Estimates, from a fitted model

For each compound: ML-estimated volume per atom V₀ [Å³]; ML-estimated formation energy [eV per atom]
PuPtMg | 21.4, -0.84
UVHO5 | 13.15, -2.67
CaCuS₃U | 21.1, -1.69
SrU₃O₁₄ | 16.94, -2.65
Li₃USNO₆ | 12.21, -2.29